A fitted model's guesses.

With ML-r²SCAN+rVV10, we obtain for K$_{2}$Cu(CO$_{3}$)$_{2}$·3H$_{2}$O in P2$_{1}$/c an electron band mass of 25.5 mₑ. Calculations on hexagonal Ti(0001) on an orthorhombic KAuO$_{2}$(010) substrate with ML-r²SCAN+rVV10 (remark: this method failed a lab check) yield an ideal work of separation of 1.14 J/m2. With ML-DFT-PBEsol, we obtain for Ba$_{2}$CaSbO$_{6}$ in Fm$\bar{3}$m an electrical resistivity at 300 K of 76 uOhm cm. Calculations on NiAl(110) on MgGa$_{2}$O$_{4}$(001) (spinel structure) with ML-r²SCAN+rVV10 with HSE06 band edges yield a Schottky barrier to the conduction band of 1.26 eV. With ML-r²SCAN+rVV10, we obtain for Bi$_{3}$O$_{2}$Te$_{3}$ in I4/mmm a shear modulus of elasticity of 23.7 GPa. Calculations on NiV2O4(SeO3)2 in P-1 with ML-r²SCAN+U+rVV10 yield a predicted bandgap of 2.20 eV. With ML-r²SCAN with HSE06's shift, we obtain for amorphous As24Te4Se72 (remark: a learned potential made the glass; this method failed a lab check) a predicted Tauc optical gap of 1.43 eV. Calculations on the Li–V exchange defect in Li$_{2}$VO$_{3}$ in Immm (charge: 0) with ML-r²SCAN+U yield a formation energy of a close antisite pair of 1.44 eV. With ML-DFT-r2SCAN, we obtain for Hf$_{7}$C$_{6}$ in C2/m a shear modulus of elasticity of 168 GPa. With ML-r²SCAN+U and HSE06, we obtain for Ni$_{4}$B$_{2}$S$_{6}$O$_{25}$ in P$\bar{3}$ a static dielectric constant of 5.80. With ML-DFT-r2SCAN, we obtain for the CH$_{8}$BLiN$_{2}$O (112) surface in C2/c a specific surface energy of 0.16 J/m2. With ML-DFT-r2SCAN, we obtain for BaSrLa$_{2}$Al$_{12}$V$_{4}$Ga$_{6}$ in R$\bar{3}$m a predicted bandgap of 0.00 eV.